These calculated values have been blurred a little, so none is exact

With approximate HSE, we obtain for Bi on Si's site next to Bi on Si's site in diamond cubic Si (Fd-3m) a pairing energy (isolated defects minus complex) for EF at the VBM of -0.58 eV.

Calculations on Fe_i migration in hexagonal BN (P6_3/mmc, #194) (q=+1, unpaired electrons: 3) with approximate r²SCAN yield a migration energy barrier Em parallel to the (0 0 1) plane of 0.04 eV.